{"compound": "TaHg2Sb3O12(001) slab", "space_group": "No. 136", "system": "from the bulk band edges", "method": "ML-r²SCAN+U", "VBM depth below vacuum [eV]": 6.91}